Rough figures, taken from calculations and perturbed at random.

The approximate r²SCAN+rVV10 with HSE06 band edges data give the E_v(YCuO₂) - E_v(InN) for the YCuO₂ (101̄0)/InN (101̄0) heterointerface as 0.21 eV.
The approximate r²SCAN+rVV10 with HSE06 band edges data give the E_v(Sn₂S₃) - E_v(Ca₂PI) for the Sn₂S₃ (001)/Ca₂PI (0001) heterointerface as 0.15 eV.
Here the E_v(Bi₂Sn₂O₇) - E_v(AlInAs₂) for the Bi₂Sn₂O₇ (110)/AlInAs₂ (100) [zincblende (110)] heterointerface is given by approximate r²SCAN+rVV10 with HSE06 band edges as -1.24 eV.
Within approximate r²SCAN+rVV10 with HSE06 band edges, the E_v(Y₆WO₁₂) - E_v(GeTe) for the Y₆WO₁₂ (112̄0)/rhombohedral GeTe (112̄0) heterointerface comes to about -2.4 eV.
The approximate r²SCAN+rVV10 with HSE06 band edges result for the E_v(CoAsS) - E_v(InGa₃N₄) of Pca21 CoAsS(010) on Cm InGa3N4(010) [wurtzite (11-20)] is 0.71 eV.
The short answer is that the approximate r²SCAN+rVV10 with HSE06 band edges E_v(SnO) - E_v(Ga₂Se₃) for P4/nmm SnO(001) on Cc Ga2Se3(010) is 0.9 eV.
Checked the approximate r²SCAN+rVV10 with HSE06 band edges E_v(Cu₂HgSiTe₄) - E_v(CaNb₂O₄) for I-42m Cu2HgSiTe4(001) on Pbcm CaNb2O4(100) and got -0.03 eV.
[approximate r²SCAN+rVV10 with HSE06 band edges] The E_v(BaSrTi₂O₆) - E_v(YFeO₃) for the BaSrTi₂O₆ (100) [perovskite (110)]/YFeO₃ (001) heterointerface is -0.84 eV.
For the AlAs (110)/Ge (110) heterointerface, the approximate r²SCAN+rVV10 with HSE06 band edges E_v(AlAs) - E_v(Ge) is -1.19 eV.
